Rough figures, taken from calculations and perturbed at random

Formula & Symmetry & System & Theory & Remark & Result \\
\hline
alpha-quartz SiO2 & P3221 & Ge on Si's site next to Mg on Si's site & approximate HSE06 & the host may rearrange around Mg_Si(0) & association energy (neutral defects, positive if bound) 0.45 eV \\
2H-MoS2 & - & (P_S–Ta_Mo) defect complex & approximate HSE06 & - & association energy ((P_S-Ta_Mo)²⁻ from P_S⁻ + Ta_Mo⁻, positive if bound) -0.84 eV \\
monoclinic HfO2 & P21/c & S on O's site next to interstitial N & approximate HSE06 & S_O–N_i(+1) can rearrange into a lower defect; S_O–N_i can rearrange into a lower defect; N_i can rearrange into a lower defect; a level of S_O–N_i may be missing & association energy ((S_O-N_i)⁺ from S_O⁰ + N_i⁺, positive if bound) 0.99 eV \\
h-BN & P6_3/mmc & (Be_B–Mg_B) defect complex & approximate HSE06 & Be_B–Mg_B(-1) has rearranged away from the named sites & association energy ((Be_B-Mg_B)⁻ from Be_B⁻ + Mg_B⁰, positive if bound) 1.13 eV \\